Approximate values from a learned model (not simulated directly)

When Sb on S's site in La3CuGeS7 (P63) is calculated with ML-HSE06 (remark: further charges may be stable), the (0/−) acceptor level above the valence band is 1.24 eV. We ran ML-r2SCAN with HSE06 band edges on N$_\text{O}$ in Li$_{2}$O (Fm-3m) (remark: further charges may be stable) and found that its (0/−) acceptor level above the valence band is 3.12 eV. We ran ML-r2SCAN with HSE06 band edges on Cr$_\text{Y}$ in Y$_{3}$GdO$_{6}$ (R-3) (remark: further charges may be stable) and found that its (0/−) acceptor level above the valence band is 4.57 eV. When v$_\text{K}$ in K$_{2}$ZrSi$_{3}$O$_{9}$ (P6$_{3}$/m) is calculated with ML-DD-RSH-CAM (remark: further charges may be stable), the (0/−) acceptor level above the valence band is 2.49 eV. When Si$_\text{S}$ in BaSi$_{2}$S$_{5}$ (R-3c) is calculated with ML-r2SCAN+rVV10 with HSE06 band edges (remark: further charges may be stable), the (0/−) acceptor level above the valence band is 2.55 eV. When v$_\text{F}$ in LaOF (P2$_{1}$/c) is calculated with ML-r2SCAN with HSE06 band edges (remark: further charges may be stable), the (0/−) acceptor level above the valence band is 5.09 eV. When Se$_\text{Br}$ in Sn$_{3}$O$_{2}$Br$_{2}$ (Cmcm) is calculated with ML-DD-RSH-CAM (remark: further charges may be stable), the (0/−) acceptor level above the valence band is 0.59 eV. We ran ML-r2SCAN with HSE06 band edges on Li$_\text{Zn}$ in Mg$_{5}$ZnO$_{6}$ (C2/m) (remark: further charges may be stable) and found that its (0/−) acceptor level above the valence band is 0.82 eV.